## orthorhombic HfNF (010) surface (Cmc2₁), from the bulk band edges
ML-HSE06 results
ionization energy: 7.29 eV

## a-Ge₀.₁₃As₀.₀₈Te₀.₂₈Se₀.₅₁
ML-r2SCAN with HSE06's shift results
remark: a learned potential made the glass; this method failed a lab check
predicted Tauc gap: 1.14 eV

## Cu2Ni2O5 (P2/m)
ML-r2SCAN+U results
predicted band gap: 0.00 eV

## a-Ti₀.₉Ba₀.₁O₁.₉
ML-r2SCAN with HSE06's shift results
remark: a learned potential made the glass; this method failed a lab check
predicted Tauc gap: 4.09 eV